Approximate values: calculated results with some random noise added.

For reference, the approximate hybrid DFT (HSE06) (2-/3-) triple acceptor level above the valence band for the silicon vacancy neighboring an arsenic-on-silicon substitution (VSi–AsSi) in zinc-blende Si₀.₅Ge₀.₅ (an ordered alloy) (remark: As_Si–v_Si(-2) can rearrange into a lower defect; As_Si–v_Si(-3) can rearrange into a lower defect) is about 0.91 eV.
Applied to a gallium-on-hafnium substitution (GaHf) in monoclinic ordered Hf₀.₅Zr₀.₅O₂ (Pc, #7, an ordered alloy) (remark: some electrons of Ga_Hf(-3) may be the host's own; the host may rearrange around Ga_Hf(-3)), approximate DFT (r2SCAN) gives the (-/3-) transition level above the valence band as about 4.74 eV.
For the germanium vacancy neighboring a phosphorus-on-germanium substitution (VGe–PGe) in α-quartz germanium dioxide (remark: the host may rearrange around P_Ge–v_Ge(0); P_Ge–v_Ge can rearrange into a lower defect), approximate DFT (r2SCAN) gives the (0/-) acceptor level above the valence band as about 2.9 eV.
Approximate DFT (r2SCAN) | the silicon vacancy neighboring an oxygen-on-carbon substitution (VSi–OC) in 4H-silicon carbide (P6₃mc, #186) | (+/0) donor level above the valence band | -0.38 eV
Going by approximate hybrid DFT (HSE06), the (-/2-) double acceptor level above the valence band for Al on Si's site next to B on C's site in 4H-SiC (P63mc) should be about 2.0 eV.
For La on Hf's site next to Sc on Hf's site in HfZrO4 (Pc, an ordered alloy) (remark: the host may rearrange around La_Hf–Sc_Hf(+1); the host may rearrange around La_Hf–Sc_Hf(0)), the (+/0) donor level above the valence band expected from approximate hybrid DFT (HSE06) is 0.5 eV.
[approximate hybrid DFT (HSE06)] The (2+/+) double donor level above the valence band for Ga on Al's site next to N on O's site in alpha-Al2O3 (R-3c) is 0.78 eV.
